Properties predicted by machine learning for known or invented materials (not first-principles results).

ML-r2SCAN run on NaLiSe (space group P4/nmm, #129), (203) surface finished: IP = 4.5 eV
ML-r2SCAN run on Mg₂CdAs₂ (space group Pmma, #51), (113) surface finished: IP = 4.4 eV
ML-r2SCAN run on Ba₂LaAlS₅ (space group Cmc2₁, #36), (100) surface finished: IP = 4.9 eV
ML-r2SCAN run on TlLa₂AlTa₂O₁₀ (space group C2/c, #15), (10-1) surface finished: IP = 6.0 eV